Task: estimate the ML-r2SCAN+rVV10 result for non-crystalline Bi13Sb33S54 (remark: a learned potential made the glass).
Answer: formation energy -0.2 eV atom⁻¹

Q: What does ML-r2SCAN+rVV10 give for non-crystalline Si0.6Ca0.4O0.938N0.441 (remark: a learned potential made the glass)?
A: The formation energy is -2.5 eV atom⁻¹.